Machine-learning estimates, not calculations

[ML-HSE06] monoclinic Ga2O3, Fe at a Ga site paired with a Cu interstitial: binding energy of the complex formed via Fe_Ga(0) + Cu_i(+2) → Fe_Ga–Cu_i(+2) = 0.2 eV
[ML-estimated HSE06] wurtzite GaN (P63mc), Hf at a site normally held by Ga next to a single N interstitial: binding energy for E_F pinned at the valence band's top = -0.84 eV